Estimates from a network trained on simulations for real and hypothetical materials:

Calculations on Ga0.5625In0.4375As/GaP0.3125As0.6875, coherently strained to (001)-oriented GaAs with ML-HSE06 + spin-orbit coupling (remark: this method failed a lab check) yield a ΔEv (In0.4375Ga0.5625As relative to GaAs0.6875P0.3125) of 0.26 eV.
With ML-HSE06 + spin-orbit coupling, we obtain for Zn0.9375Mg0.0625S0.9375Te0.0625/ZnSe0.75S0.25, coherently strained to (001)-oriented Zn0.25Mg0.75S (remark: this method failed a lab check) a ΔEv (Zn0.9375Mg0.0625S0.9375Te0.0625 relative to ZnS0.25Se0.75) of -0.17 eV.
Calculations on In0.1875Al0.8125N/In0.125Al0.875N on InN(0001) with ML-HSE06 + spin-orbit coupling (remark: this method failed a lab check) yield a ΔEv (In0.1875Al0.8125N relative to In0.125Al0.875N) of 0.06 eV.
Calculations on Al0.1875Ga0.8125P0.875Sb0.125/GaP0.875As0.125, coherently strained to (001)-oriented GaAs with ML-HSE06 + spin-orbit coupling (remark: this method failed a lab check) yield a ΔEv (Al0.1875Ga0.8125P0.875Sb0.125 relative to GaAs0.125P0.875) of 0.06 eV.
With ML-HSE06 + spin-orbit coupling, we obtain for Al0.3125In0.6875As/Al0.4375In0.5625As, coherently strained to (001)-oriented In0.8125Al0.1875As (remark: this method failed a lab check) a ΔEv (In0.6875Al0.3125As relative to In0.5625Al0.4375As) of 0.04 eV.
With ML-HSE06 + spin-orbit coupling, we obtain for In0.4375Ga0.5625As0.9375P0.0625/In0.4375Ga0.5625As0.4375P0.5625, coherently strained to (001)-oriented GaAs (remark: this method failed a lab check) a ΔEv (In0.4375Ga0.5625As0.9375P0.0625 relative to In0.4375Ga0.5625As0.4375P0.5625) of 0.31 eV.
Calculations on Hg0.625Zn0.375S0.8125Te0.1875/Al0.375Ga0.625As0.25P0.75, coherently strained to (110)-oriented Ge with ML-HSE06 + spin-orbit coupling (remark: this method failed a lab check) yield a ΔEv (Hg0.625Zn0.375S0.8125Te0.1875 relative to Al0.375Ga0.625As0.25P0.75) of 0.00 eV.
With ML-HSE06 + spin-orbit coupling, we obtain for Al0.6875Ga0.3125As0.9375Sb0.0625/Mg0.375Cd0.625S, coherently strained to (001)-oriented InP (remark: this method failed a lab check) a ΔEv (Al0.6875Ga0.3125As0.9375Sb0.0625 relative to Cd0.625Mg0.375S) of 1.64 eV.
Calculations on Ga0.6875Al0.3125As/Ge, coherently strained to (001)-oriented GaAs with ML-HSE06 + spin-orbit coupling (remark: this method failed a lab check) yield a ΔEv (Al0.3125Ga0.6875As relative to Ge) of -0.77 eV.
Calculations on Mg/Si0.375Ge0.625 on Si0.75Ge0.25(001) with ML-HSE06 + spin-orbit coupling (remark: this method failed a lab check) yield a ΔEv (Mg relative to Si0.375Ge0.625) of -0.95 eV.
Calculations on In0.875Al0.125P/Hg0.4375Cd0.4375Mg0.125S0.6875Se0.125Te0.1875 on GaSb(001) with ML-HSE06 + spin-orbit coupling (remark: this method failed a lab check) yield a ΔEv (In0.875Al0.125P relative to Hg0.4375Cd0.4375Mg0.125S0.6875Se0.125Te0.1875) of 0.24 eV.
Calculations on MgSe0.75S0.25/In0.3125Ga0.6875As0.9375Sb0.0625, coherently strained to (001)-oriented Si0.1875Ge0.8125 with ML-HSE06 + spin-orbit coupling (remark: this method failed a lab check) yield a ΔEv (MgS0.25Se0.75 relative to In0.3125Ga0.6875As0.9375Sb0.0625) of -2.08 eV.
With ML-HSE06 + spin-orbit coupling, we obtain for Si0.0625Ge0.9375/Sn0.15625Ge0.84375 on Ge(110) (remark: this method failed a lab check) a ΔEv (Si0.0625Ge0.9375 relative to Sn0.15625Ge0.84375) of -0.27 eV.
With ML-HSE06 + spin-orbit coupling, we obtain for Cd0.9375Zn0.0625Te/Zn0.5625Hg0.4375Te, coherently strained to (001)-oriented CdTe (remark: this method failed a lab check) a ΔEv (Zn0.0625Cd0.9375Te relative to Hg0.4375Zn0.5625Te) of -0.33 eV.
With ML-HSE06 + spin-orbit coupling, we obtain for Ga0.1875In0.8125As/Al0.125Ga0.875As0.6875Sb0.3125, coherently strained to (001)-oriented InP (remark: this method failed a lab check) a ΔEv (In0.8125Ga0.1875As relative to Al0.125Ga0.875As0.6875Sb0.3125) of -0.18 eV.
With ML-HSE06 + spin-orbit coupling, we obtain for Ga0.625Al0.375N/In0.3125Al0.5625Ga0.125N, coherently strained to (0001)-oriented Al0.0625Ga0.9375N (remark: this method failed a lab check) a ΔEv (Al0.375Ga0.625N relative to In0.3125Al0.5625Ga0.125N) of -0.30 eV.
With ML-HSE06 + spin-orbit coupling, we obtain for Hg0.25Mg0.75Se0.75Te0.25/Mg0.75Hg0.25Se, coherently strained to (001)-oriented ZnTe (remark: this method failed a lab check) a ΔEv (Hg0.25Mg0.75Se0.75Te0.25 relative to Hg0.25Mg0.75Se) of 0.32 eV.
Calculations on GaP0.125As0.875/Sn, coherently strained to (110)-oriented Si with ML-HSE06 + spin-orbit coupling (remark: this method failed a lab check) yield a ΔEv (GaAs0.875P0.125 relative to Sn) of -0.78 eV.
With ML-HSE06 + spin-orbit coupling, we obtain for Al0.125Ga0.875P/ZnSe0.375Te0.625 on GaAs(001) (remark: this method failed a lab check) a ΔEv (Al0.125Ga0.875P relative to ZnSe0.375Te0.625) of -0.36 eV.
With ML-HSE06 + spin-orbit coupling, we obtain for In0.125Al0.4375Ga0.4375P0.875Sb0.125/Ge0.5Si0.5, coherently strained to (110)-oriented Si (remark: this method failed a lab check) a ΔEv (In0.125Al0.4375Ga0.4375P0.875Sb0.125 relative to Si0.5Ge0.5) of -0.44 eV.
With ML-HSE06 + spin-orbit coupling, we obtain for Cd0.125Zn0.875Te/Mg0.25Zn0.75Se, coherently strained to (001)-oriented GaAs (remark: this method failed a lab check) a ΔEv (Zn0.875Cd0.125Te relative to Zn0.75Mg0.25Se) of 1.48 eV.
With ML-HSE06 + spin-orbit coupling, we obtain for Sn0.0625Si0.9375/Si0.6875Ge0.1875Sn0.125, coherently strained to (001)-oriented Si0.25Ge0.75 (remark: this method failed a lab check) a ΔEv (Si0.9375Sn0.0625 relative to Si0.6875Ge0.1875Sn0.125) of -0.18 eV.
Calculations on Zn0.5Cd0.5S/Al0.5625Ga0.4375As0.6875P0.3125 on Ge0.96875Sn0.03125(110) with ML-HSE06 + spin-orbit coupling (remark: this method failed a lab check) yield a ΔEv (Zn0.5Cd0.5S relative to Al0.5625Ga0.4375As0.6875P0.3125) of -1.23 eV.
Calculations on In0.3125Ga0.6875As/In0.0625Al0.9375As on GaAs(001) with ML-HSE06 + spin-orbit coupling (remark: this method failed a lab check) yield a ΔEv (In0.3125Ga0.6875As relative to In0.0625Al0.9375As) of 0.62 eV.
Calculations on AlP0.4375As0.5625/In0.3125Al0.6875As0.3125P0.6875, coherently strained to (001)-oriented GaP0.625Sb0.375 with ML-HSE06 + spin-orbit coupling (remark: this method failed a lab check) yield a ΔEv (AlAs0.5625P0.4375 relative to In0.3125Al0.6875As0.3125P0.6875) of -0.03 eV.
Calculations on In0.375Ga0.625As0.75P0.25/In0.1875Al0.1875Ga0.625P, coherently strained to (001)-oriented In0.375Al0.625As with ML-HSE06 + spin-orbit coupling (remark: this method failed a lab check) yield a ΔEv (In0.375Ga0.625As0.75P0.25 relative to In0.1875Al0.1875Ga0.625P) of 0.23 eV.
Calculations on In0.875Al0.125As0.75Sb0.25/Al0.125In0.875As, coherently strained to (001)-oriented GaSb with ML-HSE06 + spin-orbit coupling (remark: this method failed a lab check) yield a ΔEv (In0.875Al0.125As0.75Sb0.25 relative to In0.875Al0.125As) of 0.21 eV.
With ML-HSE06 + spin-orbit coupling, we obtain for In0.0625Al0.9375Sb/Hg0.0625Zn0.9375Te on Al0.4375Ga0.5625Sb(001) (remark: this method failed a lab check) a ΔEv (In0.0625Al0.9375Sb relative to Hg0.0625Zn0.9375Te) of 0.32 eV.
Calculations on In0.8125Al0.1875As0.75P0.25/InP, coherently strained to (001)-oriented InP with ML-HSE06 + spin-orbit coupling (remark: this method failed a lab check) yield a ΔEv (In0.8125Al0.1875As0.75P0.25 relative to InP) of 0.31 eV.
With ML-HSE06 + spin-orbit coupling, we obtain for GaAs0.0625Sb0.9375/Zn0.75Mg0.25Se on GaAs(110) (remark: this method failed a lab check) a ΔEv (GaAs0.0625Sb0.9375 relative to Zn0.75Mg0.25Se) of 2.21 eV.
Calculations on InP0.875As0.125/AlP0.1875As0.8125, coherently strained to (001)-oriented Al0.0625Ga0.9375P with ML-HSE06 + spin-orbit coupling (remark: this method failed a lab check) yield a ΔEv (InAs0.125P0.875 relative to AlAs0.8125P0.1875) of 0.47 eV.
With ML-HSE06 + spin-orbit coupling, we obtain for Ga0.9375Al0.0625As/GaAs, coherently strained to (001)-oriented AlP0.8125Sb0.1875 (remark: this method failed a lab check) a ΔEv (Al0.0625Ga0.9375As relative to GaAs) of -0.04 eV.